compound & theory & unrelaxed separation energy per unit area [J m-2] \\
\hline
monolayer WSi$_2$N$_4$ in contact with Td-WTe$_2$ & ML-r²SCAN+rVV10 & 0.27 \\
monolayer arsenene on Co(10-10) & ML-r²SCAN+rVV10 & 2.03 \\
monolayer PbI$_2$ in contact with W(100) & ML-r²SCAN+rVV10 & 2.56 \\
monolayer ZrNCl in contact with V(110) & ML-r²SCAN+rVV10 & 1.02 \\
monolayer arsenene in contact with Sn(100) & ML-r²SCAN+rVV10 & 0.40 \\
monolayer ZrNCl on Pt(111) & ML-r²SCAN+rVV10 & 0.40 \\
monolayer MoTe$_2$ in contact with Tl(0001) & ML-r²SCAN+rVV10 & 0.48 \\
monolayer Bi$_2$Se$_3$ in contact with Al(111) & ML-r²SCAN+rVV10 & 0.49 \\
monolayer WS2 on Ir(100) & ML-r²SCAN+rVV10 & 1.66 \\
monolayer MoSi$_2$N$_4$ in contact with RuO$_2$(110) & ML-r²SCAN+rVV10 & 0.39 \\
monolayer GeS on 1T-TaS2 & ML-r²SCAN+rVV10 & 0.33 \\
monolayer PdSe2 on NiSi2(111) & ML-r²SCAN+rVV10 & 1.84 \\
monolayer ZrS$_3$ in contact with Pd(100) & ML-r²SCAN+rVV10 & 2.33 \\
monolayer SnS in contact with Pd(100) & ML-r²SCAN+rVV10 & 2.48 \\
monolayer GeSe on Ni(111) & ML-r²SCAN+rVV10 & 2.09 \\
monolayer HfS$_2$ in contact with Cu$_3$Au(111) & ML-r²SCAN+rVV10 & 0.80 \\